Learned estimates of DFT results for known or invented materials (not calculations)

We ran ML-r2SCAN+rVV10 on melt-quenched amorphous 62.3MgO–29.9Al2O3–7.8TiO2 (mol%) (remark: a learned potential made the glass) and found that its formation energy is -3.10 eV/atom.
When a-W38Zr31K31 is calculated with ML-r²SCAN (remark: a learned potential made the glass), the formation energy is 0.26 eV/atom.
We ran ML-r2SCAN+rVV10 on melt-quenched amorphous Ti0.75Pb0.15B0.1O1.47N0.22 (remark: a learned potential made the glass) and found that its formation energy is -2.81 eV/atom.
We ran ML-r2SCAN+rVV10 on melt-quenched amorphous Ge12Sn11Te42Se35 (remark: a learned potential made the glass) and found that its formation energy is -0.09 eV/atom.
We ran ML-r2SCAN+rVV10 on amorphous As66Sr34 oxide (remark: a learned potential made the glass) and found that its formation energy is -2.11 eV/atom.
When melt-quenched amorphous 58.2SnO2–21.3Ga2O3–20.6In2O3 (mol%) is calculated with ML-r2SCAN+rVV10 (remark: a learned potential made the glass), the formation energy is -1.83 eV/atom.
When melt-quenched amorphous La0.74Zn0.26O1.137N0.155 is calculated with ML-r2SCAN+rVV10 (remark: a learned potential made the glass), the formation energy is -2.96 eV/atom.
When melt-quenched amorphous Al0.47Hf0.32La0.21O1.207N0.302 is calculated with ML-r2SCAN+rVV10 (remark: a learned potential made the glass), the formation energy is -3.08 eV/atom.
When melt-quenched amorphous Ge45Se36W19 is calculated with ML-r2SCAN+rVV10 (remark: a learned potential made the glass), the formation energy is -0.10 eV/atom.
We ran ML-r²SCAN on a-In83Ni17 (remark: a learned potential made the glass) and found that its formation energy is 0.03 eV/atom.
When melt-quenched amorphous 71.5ZnO–16.8SiO2–6.1Ga2O3–5.6In2O3 (mol%) is calculated with ML-r2SCAN+rVV10 (remark: a learned potential made the glass), the formation energy is -1.91 eV/atom.
When melt-quenched amorphous Hf0.69Ti0.31O1.556N0.296 is calculated with ML-r2SCAN+rVV10 (remark: a learned potential made the glass), the formation energy is -3.28 eV/atom.
When melt-quenched amorphous 95.3TiO2–4.7La2O3 (mol%) is calculated with ML-r2SCAN+rVV10 (remark: a learned potential made the glass), the formation energy is -3.36 eV/atom.
We ran ML-r2SCAN+rVV10 on melt-quenched amorphous Ge23As26Te36Se15 (remark: a learned potential made the glass) and found that its formation energy is 0.03 eV/atom.
When amorphous Fe46Si34B20 oxide is calculated with ML-r2SCAN+rVV10 (remark: a learned potential made the glass), the formation energy is -2.54 eV/atom.
We ran ML-r²SCAN on amorphous Fe81Nb7B9Si3 (remark: a learned potential made the glass) and found that its formation energy is 0.07 eV/atom.
We ran ML-r²SCAN on a-Zr57Y22Mg21 (remark: a learned potential made the glass) and found that its formation energy is 0.15 eV/atom.
When melt-quenched amorphous 49.2ZnO–39.1SnO2–11.7Ga2O3 (mol%) is calculated with ML-r2SCAN+rVV10 (remark: a learned potential made the glass), the formation energy is -1.74 eV/atom.
When amorphous Hf83Ti17 oxide is calculated with ML-r2SCAN+rVV10 (remark: a learned potential made the glass), the formation energy is -3.67 eV/atom.
We ran ML-r2SCAN+rVV10 on melt-quenched amorphous As10Sn16Te74 (remark: a learned potential made the glass) and found that its formation energy is 0.04 eV/atom.
We ran ML-r²SCAN on a-Ta59Ti41 (remark: a learned potential made the glass) and found that its formation energy is 0.15 eV/atom.
We ran ML-r2SCAN+rVV10 on melt-quenched amorphous C78B16O6 (ρ = 2.831 g/cm³) (remark: a learned potential made the glass) and found that its formation energy is 0.36 eV/atom.
We ran ML-r2SCAN+rVV10 on melt-quenched amorphous 58.6HfO2–19.1La2O3–8.3Al2O3–14TiO2 (mol%) (remark: a learned potential made the glass) and found that its formation energy is -3.66 eV/atom.
We ran ML-r2SCAN+rVV10 on melt-quenched amorphous Ge39Sb5Se56 (remark: a learned potential made the glass) and found that its formation energy is -0.15 eV/atom.